Surrogate-model predictions

| Formula | Symmetry | Case | Theory | Remark | Result |
|---|---|---|---|---|---|
| bixbyite indium(III) oxide | Ia-3 | complex of nickel in an interstitial position and manganese in an interstitial position | ML-DFT-HSE06 | shallow levels aren't counted | (+2/+1) thermodynamic transition level above the valence band edge 2.04 eV |
| B4 zinc(II) oxide | - | complex of a titanium atom occupying a zinc lattice site and a gallium atom occupying a zinc lattice site | ML-predicted DFT-HSE06 | shallow levels aren't counted | (+3/+2) thermodynamic transition level above the valence band edge 1.88 eV |
| HfO2 | Pca21 | W on Hf's site next to Y on Hf's site | ML-DFT-HSE06 | shallow levels aren't counted | (−1/−2) thermodynamic transition level below the conduction band edge 1.11 eV |
| α-quartz silicon dioxide | P3_221 | complex of fluorine in an interstitial position and a missing silicon atom | ML-DFT-HSE06 | - | binding energy of the complex (energy released on pairing) for V_Si (q = -2) + F_i (q = -1) ⇌ (V_Si–F_i) (q = -3) 0.16 eV |
| zinc-blende Si0.5Ge0.5 | - | complex of a selenium atom occupying a germanium lattice site and an iodine atom occupying a silicon lattice site, an ordered alloy | ML-estimated DFT-HSE06 | shallow levels aren't counted | (+3/+1) thermodynamic transition level above the valence band edge 0.23 eV |
| α-quartz germania | - | complex of a scandium atom occupying a germanium lattice site and a sulfur atom occupying an oxygen lattice site | surrogate DFT-HSE06 | shallow levels aren't counted | (+4/+3) thermodynamic transition level above the valence band edge 0.53 eV |
| bixbyite scandia | Ia-3 | Sb_i migration, q=+5 | surrogate DFT-r2SCAN | - | migration barrier 2.56 eV |
| rutile titania | P4_2/mnm | complex of a niobium atom occupying a titanium lattice site and a beryllium atom occupying a titanium lattice site | ML-estimated DFT-HSE06 | - | binding energy of the complex (energy released on pairing) for Be_Ti (q = 0) + Nb_Ti (q = +1) ⇌ (Be_Ti–Nb_Ti) (q = +1) 0.21 eV |
| beta-silicon nitride | - | complex of an oxygen atom occupying a nitrogen lattice site and a gallium atom occupying a silicon lattice site | surrogate DFT-HSE06 | - | binding energy of the complex (energy released on pairing) for Ga_Si (q = -1) + O_N (q = -1) ⇌ (Ga_Si–O_N) (q = -2) -0.15 eV |
| θ-aluminum oxide | C2/m | N_i migration, q=+1 | surrogate DFT-HSE06 | - | migration barrier 1.78 eV |
| wurtzite gallium(III) nitride | P6_3mc | complex of a phosphorus atom occupying a gallium lattice site and a carbon atom occupying a gallium lattice site | ML-DFT-HSE06 | - | binding energy of the complex (energy released on pairing) for Fermi level at the conduction band minimum 1.58 eV |
| monoclinic zirconium dioxide | P2_1/c | complex of a tantalum atom occupying a zirconium lattice site and a strontium atom occupying a zirconium lattice site | ML-estimated DFT-HSE06 | shallow levels aren't counted | (−1/−2) thermodynamic transition level above the valence band edge 4.95 eV |
| orthorhombic disilicon dinitride oxide | Cmc2_1 | Pd_i migration, q=+2 | ML-DFT-r2SCAN | - | migration barrier 0.59 eV |
| silicon-I | - | complex of sodium in an interstitial position and a substitutional palladium atom | estimated DFT-HSE06 | - | binding energy of the complex (energy released on pairing) for Pd_Si (q = 0) + Na_i (q = +1) ⇌ (Pd_Si–Na_i) (q = +1) 0.24 eV |
| rock-salt tantalum monocarbide | Fm-3m | diffusion of tantalum-site gallium via tantalum vacancies | ML-predicted DFT-r2SCAN | - | migration barrier 4.71 eV |
| rutile stannic oxide | - | complex of vanadium in an interstitial position and a cadmium atom occupying a tin lattice site | ML-estimated DFT-HSE06 | - | binding energy of the complex (energy released on pairing) for Cd_Sn (q = -2) + vanadium_i (q = +3) ⇌ (Cd_Sn–vanadium_i) (q = +1) 3.45 eV |